Machine-learning estimates, not calculations

Compound & Space group & Case & Method & Remark & Result \\
\hline
zinc-blende GaSb & F-43m & complex of interstitial hydrogen and substitutional tellurium on the antimony site & surrogate hybrid DFT (HSE06) & - & pairing energy (isolated defects minus complex) for (Te$_\text{Sb}$-H$_\text{i}$)$^{+2}$ formed from Te$_\text{Sb}^{+1}$ + H$_\text{i}^{+1}$ -0.19 eV \\
HfO$_2$ & Pca2$_1$ & complex of substitutional tantalum on the hafnium site and substitutional beryllium on the hafnium site & ML-hybrid DFT (HSE06) & - & pairing energy (isolated defects minus complex) for (Be$_\text{Hf}$-Ta$_\text{Hf}$)$^{-2}$ formed from Be$_\text{Hf}^{-2}$ + Ta$_\text{Hf}^{0}$ 0.23 eV \\
cubic diamond (C) & - & complex of interstitial hydrogen and a substitutional calcium dopant & ML-hybrid DFT (HSE06) & shallow levels aren't counted & (+2/+1) double donor level above the valence band 0.07 eV \\
β-Ga2O3 & C2/m & interstitial C next to interstitial Ga & ML-estimated hybrid DFT (HSE06) & shallow levels aren't counted & (+4/+3) transition level below the conduction band 2.43 eV \\